Rough figures, taken from calculations and perturbed at random.

The entry for Ru (10-15) GB with C_i (site 3) + O_Ru (tight site) records the approximate r2SCAN average segregation energy per defect as about -1.4 eV.
The approximate HSE06 prediction for the binding energy of the complex (> 0 is attractive) for neutral defects of Y on Al's site next to a vacancy of N in wurtzite AlN (P63mc) is 1.49 eV.
As for P substituting for Ge or Si at the Si0.5Ge0.5/Si(110) heterointerface (sheet concentration of 1.19×10¹⁴ atoms/cm²) (remark: the alloy is an ordered stand-in), the E_seg (relative to bulk Si0.5Ge0.5) with approximate r2SCAN comes out at -0.02 eV.
The approximate r²SCAN (VASP, relaxed, k points: 4) data give the ΔE_seg (bulk reference) for an amorphous Ti0.50(Si,Ge)0.50 contact on Si0.5Ge0.5 (sample 1) with B in place of the plane-1 Si atom at site 1 (adjacent to 1 Ti, 1 Ge and 3 Si) as about -0.3 eV.
For the VBO (bottom layer relative to the top layer) of a bilayer with ZrNI on top of Bi2Te2Se (remark: this method failed a lab check: barrier for holes), approximate r²SCAN+rVV10 with HSE06 band edges yields -0.46 eV.
The approximate r²SCAN+rVV10 with HSE06 band edges value of the Ec − EF at the interface for a TiN (110) contact to single-layer h-BN is 2.0 eV.
Evaluating the (-2/-3) level relative to the valence band maximum for a Be substitutional on Al paired with a Li substitutional on Al (Be_Al–Li_Al) in AlN with approximate r2SCAN gives about 2.56 eV.
Result for C substituting for Ge or Si at the Si0.5Ge0.5/Si(111) heterointerface (sheet concentration of 0.65×10¹⁴ atoms/cm²) (remark: the alloy is an ordered stand-in), approximate r2SCAN level, E_seg (relative to bulk Si0.5Ge0.5): about -0.2 eV.
